crystal; symmetry; case; theory; remark; result
Ru(0001) on a KMgF3(110) substrate; -; -; ML-r²SCAN+rVV10 with HSE06 band edges; -; barrier height ΦBn 3.57 eV
orthorhombic Nb3CuRu4; Pmmm, no. 47; -; ML-r²SCAN; -; predicted bandgap energy 0.00 eV
orthorhombic Ta8Ga6CoGe4; Imm2, no. 44; -; ML-r²SCAN; -; bulk modulus K 176 GPa
orthorhombic Rb2ZnH4; Pnma, no. 62; aluminum at the zinc position; ML-DD-RSH-CAM; further charges may be stable; ε(−/0) − Ev 5.58 eV